Machine-learning estimates, not calculations

| formula | space group | system | theory | result |
|---|---|---|---|---|
| 4H-SiC | - | Se_C-V_Si associate | ML-estimated HSE06 hybrid DFT | pairing energy for Se_C (q = +2) + V_Si (q = -1) → (Se_C-V_Si) (q = +1) (energy released on pairing) 3.79 eV |
| quartz (SiO2) | P3221 | C_O-Y_Si associate | estimated HSE06 hybrid DFT | pairing energy for p-type limit, E_F = E_v (energy released on pairing) 5.07 eV |
| Ga1 N1 | - | Zr_Ga-F_i associate | ML-estimated HSE06 hybrid DFT | pairing energy for neutral pair from neutral constituents (energy released on pairing) 3.56 eV |
| α-SnO | P4/nmm | Ge on Sn's site next to Hf on Sn's site | ML-predicted HSE06 hybrid DFT | pairing energy for E_F = E_v + E_g/2 (energy released on pairing) 0.05 eV |
| cubic Y2O3 | - | La_Y-S_O associate | ML-estimated HSE06 hybrid DFT | pairing energy for neutral pair from neutral constituents (energy released on pairing) 0.12 eV |
| HfO2 | Pca21 | Li on Hf's site next to W on Hf's site | estimated HSE06 hybrid DFT | pairing energy for Li_Hf (q = -3) + W_Hf (q = -4) → (Li_Hf-W_Hf) (q = -7) (energy released on pairing) -1.39 eV |
| monoclinic Ga1 In1 O4 Zn1 | P2/m | Al_Ga-Zr_Ga associate, chemically ordered alloy | ML-estimated HSE06 hybrid DFT | pairing energy for Al_Ga (q = 0) + Zr_Ga (q = +1) → (Al_Ga-Zr_Ga) (q = +1) (energy released on pairing) 0.08 eV |
| Si | - | Pd_Si-Cl_i associate | ML-predicted HSE06 hybrid DFT | pairing energy for p-type limit, E_F = E_v (energy released on pairing) 0.57 eV |
| tungstenite (WS2) | P63/mmc | Ga_W-Mn_W associate | surrogate HSE06 hybrid DFT | pairing energy for Ga_W (q = -1) + Mn_W (q = +1) → (Ga_W-Mn_W) (q = 0) (energy released on pairing) 0.52 eV |
| α-Al2O3 | - | Cl_O-F_i associate | ML-HSE06 hybrid DFT | pairing energy for p-type limit, E_F = E_v (energy released on pairing) 0.42 eV |
| Se1 Zn1 | - | Ca_Zn-Ca_Zn associate | surrogate HSE06 hybrid DFT | pairing energy for neutral pair from neutral constituents (energy released on pairing) -0.04 eV |
| Ge | - | Si_Ge-N_i associate | ML-HSE06 hybrid DFT | pairing energy for p-type limit, E_F = E_v (energy released on pairing) 0.5 eV |